amorphous Al-Ta-Ti-O (cation ratio Al:Ta:Ti = 50:26:24) | ML-r²SCAN+rVV10 (remark: a learned potential made the glass) | density: 4.99 g/cm³
I-42m Zr3GeO8(103) on Pm-3m SrTiO3(110) | ML-r²SCAN+rVV10 (remark: this method failed a lab check) | work of separation: 2.17 J/m²
Hg2TeO4 (P21/c) | ML-r²SCAN+rVV10 | bulk modulus: 48.9 GPa
Mg₄ScNbAg₂O₉ (No. 4) | ML-r²SCAN (remark: without LO-TO splitting) | top optical phonon: 719 cm-1